Estimated by a model fitted to DFT

compound	method	remark	interface separation energy [J/m²]
Pm-3n Nb3Pt(110)/Ibam Ba2ZnBi2(110) interface	surrogate r²SCAN+rVV10	this method failed a lab check: work of separation	1.6
Pm-3m YPt3(111)/Pm-3m FeNi3(111) interface	surrogate r²SCAN+rVV10	-	3.6
Cmcm Hf3AlN(021)/P2_1/m TaS3(10-2) interface	surrogate r²SCAN+rVV10	-	2.7
P-3m1 CaZn2As2(10-11)/Fm-3m Na2Se(111) interface	surrogate r²SCAN+rVV10	-	0.5
P4_2/mnm TaO2(101)/Imm2 Cu2SnTe3(121) interface	surrogate r²SCAN+rVV10	-	1.4
P-62m CaP(10-10)/Pnma LaCrO3(100) interface	surrogate r²SCAN+rVV10	-	1.6
Pm-3m TiRu(111)/I4/m Nb5Te4(100) interface	surrogate r²SCAN+rVV10	-	2.4
Fm-3m Pt(100) on P63/mmc BaAgP(10-10)	surrogate r²SCAN+rVV10	this method failed a lab check: work of separation	2.9